Calculated results with some random noise added

[approximate hybrid DFT (HSE06)] baddeleyite-type hafnium dioxide, defect pair of a Sc-for-Hf substitution and a Ti-for-Hf substitution (remark: the host may rearrange around Sc_Hf–Ti_Hf(+1)): charge-state transition level (2+/1+) under the CBM = 5.81 eV